Learned estimates of DFT results for known or invented materials.

Q: What does ML-HSE06 give for C18H17N3O (P21)?
A: The estimated energy band gap is 3.82 eV.

Task: estimate the ML-r2SCAN+rVV10 result for TiAl(101) on SrMoO4(112) (scheelite structure) (remark: this method failed a lab check).
Answer: W_sep 1.46 J/m²

Q: What does ML-DD-RSH-CAM give for tin on the cadmium site in CdSnP2 (I-42d) (remark: further charges may be stable)?
A: The (+1/0) charge transition level above the VBM is 1.18 eV.

Q: What does ML-r2SCAN+rVV10 with HSE06 band edges give for zinc (0001) on top of β-YF3-type yttrium fluoride (111)?
A: The n-type Schottky barrier is 4.01 eV.